Machine-learning estimates, not calculations

Compound, Space group, System, Theory, Result
rutile (titanium dioxide), -, pair made of Mo on the Ti site and Sn on the Ti site, ML-HSE06 hybrid DFT, binding energy (positive if they attract) (Fermi level at the host's own trapped hole's level) -0.01 eV
gallium nitride (GaN), -, pair made of the Li interstitial and the Li interstitial, surrogate HSE06 hybrid DFT, binding energy (positive if they attract) (Li_i(+1) + Li_i(+1) → Li_i–Li_i(+2)) -0.29 eV
aluminum nitride (AlN), -, pair made of Li on the Al site and Te on the N site, ML-estimated HSE06 hybrid DFT, binding energy (positive if they attract) (Li_Al(0) + Te_N(+1) → Li_Al–Te_N(+1)) 3.54 eV
ordered Hf0.5Zr0.5O2, No. 7, "pair made of Be on the Hf site and N on the O site, an ordered alloy", ML-HSE06 hybrid DFT, binding energy (positive if they attract) (Fermi level at the conduction band's bottom) -0.46 eV
corundum (alumina), -, pair made of Ca on the Al site and the N interstitial, estimated HSE06 hybrid DFT, binding energy (positive if they attract) (Ca_Al(-1) + N_i(-1) → Ca_Al–N_i(-2)) -0.28 eV
zinc oxide (ZnO), -, pair made of Cu on the Zn site and Zr on the Zn site, ML-HSE06 hybrid DFT, binding energy (positive if they attract) (Fermi level at the conduction band's bottom) 0.83 eV
alpha-quartz silica, No. 154, pair made of Fe on the Si site and a Si-site vacancy, ML-HSE06 hybrid DFT, binding energy (positive if they attract) (Fe_Si(-1) + v_Si(-2) → Fe_Si–v_Si(-3)) -0.02 eV
rutile tin dioxide, No. 136, pair made of the Na interstitial and the Ni interstitial, ML-HSE06 hybrid DFT, binding energy (positive if they attract) (Na_i(+1) + Ni_i(+1) → Na_i–Ni_i(+2)) -0.28 eV
cubic yttrium oxide, -, pair made of the H interstitial and the H interstitial, ML-estimated HSE06 hybrid DFT, binding energy (positive if they attract) (between neutral defects) 4.28 eV
diamond cubic Si, Fd-3m, Ag on Si's site next to Al on Si's site, ML-predicted HSE06 hybrid DFT, binding energy (positive if they attract) (Ag_Si(+1) + Al_Si(-1) → Ag_Si–Al_Si(0)) 1.21 eV
monoclinic HfO2, P21/c, Ca on Hf's site next to Fe on Hf's site, surrogate HSE06 hybrid DFT, binding energy (positive if they attract) (Fermi level at mid-gap) -0.24 eV
α-quartz GeO2, P3121, Zn on Ge's site next to interstitial Na, ML-predicted HSE06 hybrid DFT, binding energy (positive if they attract) (between neutral defects) 4.79 eV